V(In) migration in indium monophosphide in P6₃mc, hexagonal (ion charge: 3, path: the easiest) was studied in ML-r2SCAN on a learned potential's paths, where its diffusion energy barrier equals 1.51 eV. V(At) migration in FeSbO₂At in P2₁/m, monoclinic (ion charge: 2, path: the easiest) was studied in ML-HSE06 on a learned potential's paths, where its diffusion energy barrier equals 1.09 eV. V(Te) migration in GeCdTe₂ in P4̄m2, tetragonal (ion charge: -2, path: the easiest) was studied in ML-HSE06 on a learned potential's paths, where its diffusion energy barrier equals 0.91 eV. V(Cu) migration in copper magnesium oxide Cu₂Mg₃O₅ in C2/m, monoclinic (ion charge: 2, path: the easiest) was studied in ML-r2SCAN on a learned potential's paths, where its diffusion energy barrier equals 1.25 eV. Within ML-r2SCAN on a learned potential's paths, V(Ga) migration in gallium carbide Ga₄C₃ in R3̄m, rhombohedral (ion charge: 3, path: the easiest) is found to have a diffusion energy barrier of 0.81 eV. V(O) migration in La₂OC₂Li₄ in C2/c, monoclinic (ion charge: -2, path: the easiest) was studied in ML-r2SCAN on a learned potential's paths, where its diffusion energy barrier equals 1.98 eV. Within ML-HSE06 on a learned potential's paths, V(K) migration in RbKAuBi intermetallic in P2₁/m, monoclinic (path: the easiest) is found to have a diffusion energy barrier of 0.38 eV. Within ML-HSE06 on a learned potential's paths, diffusion of interstitial S in dysprosium copper sulfide DyCu₃S₃ in R3̄, rhombohedral (path: the easiest) is found to have a diffusion energy barrier of 0.67 eV. Se migration by the vacancy mechanism in SrSe in Fm-3m (charge: -2, path: the easiest) was studied in ML-r2SCAN+rVV10 on a learned potential's paths, where its diffusion energy barrier equals 1.84 eV. Se migration by the vacancy mechanism in HfSe2 in P-3m1 (charge: -2, path: the easiest) was studied in ML-r2SCAN+rVV10 on a learned potential's paths, where its diffusion energy barrier equals 1.83 eV. V(O) migration in dicalcium cuprate in Immm, orthorhombic (ion charge: -2, path: the easiest) was studied in ML-HSE06 on a learned potential's paths, where its diffusion energy barrier equals 1.05 eV. Within ML-r2SCAN on a learned potential's paths, V(P) migration in NdPS in Pnma, orthorhombic (ion charge: 1, path: the easiest) is found to have a diffusion energy barrier of 0.95 eV. Within ML-r2SCAN on a learned potential's paths, La migration by the interstitial mechanism in LaPd in Pm-3m (path: the easiest) is found to have a diffusion energy barrier of 0.32 eV. V(Mg) migration in magnesium ditantalate in C222₁, orthorhombic (ion charge: 2, path: the easiest) was studied in ML-r2SCAN on a learned potential's paths, where its diffusion energy barrier equals 2.03 eV. V(La) migration in La₂Al intermetallic in Pnma, orthorhombic (path: the easiest) was studied in ML-r2SCAN on a learned potential's paths, where its diffusion energy barrier equals 0.39 eV. Diffusion of interstitial Al in NaAlHRuSO₈ in P1, triclinic (ion charge: -1, path: the easiest) was studied in ML-HSE06 on a learned potential's paths, where its diffusion energy barrier equals 1.12 eV. V(O) migration in C₂H₃CuO₂ in P2₁/m, monoclinic (ion charge: -2, path: the easiest) was studied in ML-HSE06 on a learned potential's paths, where its diffusion energy barrier equals 0.88 eV. V(Pd) migration in PdY₄Se₂S in P2/m, monoclinic (path: the easiest) was studied in ML-r2SCAN+rVV10 on a learned potential's paths, where its diffusion energy barrier equals 1.76 eV. Within ML-r2SCAN on a learned potential's paths, diffusion of interstitial Mg in magnesium mercury sulfide Mg₂HgS₃ in Fdd2, orthorhombic (ion charge: 2, path: the easiest) is found to have a diffusion energy barrier of 0.84 eV. La migration by the vacancy mechanism in LaV3S9 in P21/m (charge: 3, path: the easiest) was studied in ML-HSE06 on a learned potential's paths, where its diffusion energy barrier equals 1.68 eV. V(La) migration in lanthanum scandium oxide in Pnma, orthorhombic (ion charge: 3, path: the easiest) was studied in ML-r2SCAN on a learned potential's paths, where its diffusion energy barrier equals 3.49 eV. Within ML-r2SCAN on a learned potential's paths, V(Sc) migration in Sc₂Pt₂Al intermetallic in C2/c, monoclinic (path: the easiest) is found to have a diffusion energy barrier of 1.28 eV. Within ML-r2SCAN on a learned potential's paths, N migration by the vacancy mechanism in LaFeSiN in P4/nmm (path: the easiest) is found to have a diffusion energy barrier of 2.17 eV. Within ML-HSE06 on a learned potential's paths, Li migration by the interstitial mechanism in LiZnGaSe3 in Cm (charge: 1, path: the easiest) is found to have a diffusion energy barrier of 0.36 eV.